compound, symmetry, system, functional, remark, result
NiAs-type IrTe, -, (10-10)-oriented surface, ML-RPBE, -, S adsorption energy (RPBE) -0.10 eV
W3N2H, P63/mmc, -, ML-DFT (r2SCAN), -, modulus of rigidity 210 GPa
Be17 Cu6 Ga1, No. 160, -, ML-DFT (r2SCAN), -, bulk modulus B_0 139 GPa
Ca1 Gd2 O4, No. 164, -, "ML-r2SCAN+U, with PBEsol's ε∞", -, static relative permittivity 19.6
Cd(0001)/1L HfSe2, -, -, ML-r2SCAN+rVV10, -, energy per unit area to separate the interface into unrelaxed slabs 0.52 J/m^2
strontium sulphide, No. 189, "chlorine replacing sulfur (Cl_S), in the growth regime where the defect forms most readily", ML-r2SCAN+rVV10 with HSE06 band edges, further charges may be stable, formation energy with the Fermi level at midgap -1.16 eV
amorphous SiO2/HfO2 stack with an oxide layer whose cations are 75% vanadium and 25% lanthanum, -, -, ML-DFT (r2SCAN), a learned potential made the glass; this method failed a lab check; the HfO2 is largely crystalline, ΔV_th -0.323 V
Ag3 In1 Te4, No. 12, (20-1)-oriented surface, ML-r2SCAN+rVV10, -, E_vac − E_F 5.07 eV